Approximate values from a learned model (not calculations)

Mg2NbGeP2O11 in P-1, Mg–P antisite pair, charge: 0 | ML-r²SCAN | formation energy of a close antisite pair 3.22 eV
β-Al0.75In0.5Ga0.75O3/β-(Al0.625Ga0.375)2O3 interface, strained to β-Ga2O3 (−201) | an ML model of a dielectric-dependent hybrid + spin-orbit coupling (remark: this method failed a lab check) | CBM of β-Al1.25Ga0.75O3 relative to β-Al0.75In0.5Ga0.75O3 0.83 eV
a-Dy0.7Ti0.3O1.65 on a GaN substrate | ML-r²SCAN with hybrid band edges (remark: a learned potential made the glass; this method failed a lab check; 4f levels left out) | electron injection barrier 1.33 eV
CoAl(110)/La-terminated La2SiO5(010) | ML-r²SCAN+rVV10 with HSE06 band edges | φ_Bn 2.35 eV
a-Se-Ge-Te (34 at.% Ge and 15 at.% Te, balance Se) | ML-r²SCAN+D3 (remark: a learned potential made the glass) | estimated electronic band gap ignoring tail states 1.36 eV
bilayer In2Se5 | ML-r²SCAN+rVV10 (remark: this method failed a lab check) | energy per unit area required to separate the layers 0.317 J m-2
LiSr2PaS5 in Cmc21 | ML-r²SCAN+rVV10 | effective mass of holes 1.57 m₀
In3SbSe3 in Pmn21 | ML-r²SCAN+rVV10 (remark: without LO-TO splitting) | ω_max(Γ) 222 1/cm
BiAlO3/AgNbO3 interface, strained to KSbO3 (001) | an ML model of a dielectric-dependent hybrid + spin-orbit coupling (remark: this method failed a lab check) | CBM of AgNbO3 relative to BiAlO3 -0.30 eV
monolayer MoSSe (Se side down) on Sb(01-12) | ML-r²SCAN+rVV10 | energy per unit area to separate the interface into unrelaxed slabs 0.36 J m-2
Y4NiIn in P4/mmm | ML-r²SCAN | intraband plasma frequency 2.86 eV
Ta in Im-3m, Ge in dilute solid solution | ML-r²SCAN | solution energy E_sol (elemental solute reference) -0.56 eV